BiNiLa<sub>2</sub> (space group #62)
functional: ML-r2SCAN+rVV10
plasma frequency: 1.21 eV

Al<sub>4</sub>Cu<sub>9</sub>Ra (space group #12)
functional: ML-r²SCAN
plasma frequency: 4.48 eV

LaPd8In2 (space group C2/m)
functional: ML-r²SCAN
plasma frequency: 3.85 eV

Sn<sub>3</sub>Zn<sub>3</sub>Be<sub>6</sub>As<sub>2</sub> (space group #148)
functional: ML-r²SCAN
plasma frequency: 3.31 eV

ScC3Bi4 (space group R3m)
functional: ML-r2SCAN+rVV10
plasma frequency: 4.32 eV

AgY<sub>2</sub>P<sub>4</sub>Ge<sub>2</sub> (space group #139)
functional: ML-r²SCAN
plasma frequency: 4.30 eV

Ga<sub>4</sub>Au<sub>3</sub>PdY<sub>2</sub> (space group #115)
functional: ML-r²SCAN
plasma frequency: 5.23 eV

Ta<sub>16</sub>Na<sub>7</sub>FrN<sub>24</sub> (space group #25)
functional: ML-r²SCAN
plasma frequency: 2.97 eV

Ni5Zn4In (space group P4/mmm)
functional: ML-r²SCAN
plasma frequency: 5.69 eV

HfCrAl3 (space group P21/m)
functional: ML-r²SCAN
plasma frequency: 2.34 eV

Hf2TiAl6 (space group Cmmm)
functional: ML-r²SCAN
plasma frequency: 3.77 eV

GaAu<sub>2</sub>Sr<sub>2</sub> (space group #8)
functional: ML-r²SCAN
plasma frequency: 3.22 eV